Properties predicted by machine learning for known or invented materials (not simulated directly):

compound & symmetry & theory & shear modulus [GPa] \\
\hline
RbZrTiN$_{3}$ & Cmcm & ML-r²SCAN & 62 \\